Estimates, from a fitted model

ML-estimated shear modulus G [gigapascals]
YNSc4, 43.3
Cs0.9Ag0.1CdF3, 23.3
Ca(HS)2, 11.6
SrNa2 (space group P63/mmc, No. 194), 3.70
Au0.93Sn0.1Si1.9 (space group P6/mmm, No. 191), 39.1
Sr(HO)2, 19.6
SrH4SO6, 15.2
SGaH10C2, 4.77
Si0.99Ge0.01O2, 44.4
Mn2ZnN2, 71
LuAlTa, 57
Zn0.051Ni0.969O2, 47.0
BaNa2Zn(TaO4)2, 58
V6Nb3Ir, 64
RbPI2Br6, 4.84
Ti3Si0.2Ge0.8C2, 133
AgMg2InS4 (space group I-42m), 18.1
LaAl0.2Ni4.8, 60
Ti3Si0.85Sn0.15C2, 136
Cr0.02Ta1.98AlC, 120
Ta6AlSiC4 (space group P63/mmc, No. 194), 132
KSrF3, 22.8
Ba0.92Ni4Sb5.5Sn6.5, 43.6
Na2NbF7, 15.9